Estimated by a model fitted to DFT

Task: estimate the ML-predicted HSE06 result for the (v(Hf) + v(Hf)) complex in o-HfO₂ [Pca2₁] (remark: shallow levels aren't counted).
Answer: transition level above valence band (0/-1) 1.62 eV

Q: What does ML-estimated HSE06 give for the (Si(C) + Clᵢ) complex in 4H-SiC (remark: shallow levels aren't counted)?
A: The transition level below conduction band (+3/+2) is 2.79 eV.

Task: estimate the surrogate HSE06 result for the (Li(Al) + v(O)) complex in theta-Al₂O₃ (remark: shallow levels aren't counted).
Answer: transition level below conduction band (+1/0) 6.14 eV

Q: What does estimated HSE06 give for the (Mo(Ga) + Ti(Ga)) complex in monoclinic Ga₂O₃ (remark: shallow levels aren't counted)?
A: The transition level below conduction band (+2/+1) is 1.42 eV.